C9H10O4 (P1) | ML-r2SCAN+rVV10 | bulk elastic modulus: 13.8 GPa
LaY6MgZr5N4 (P4/mmm) | ML-DFT (r2SCAN) | bulk elastic modulus: 92 GPa
Dy6BiAuSO10 (P1) | ML-DFT (r2SCAN) | bulk elastic modulus: 113 GPa
Mg6Rh5Cu (Pmmm) | ML-DFT (r2SCAN) | bulk elastic modulus: 117 GPa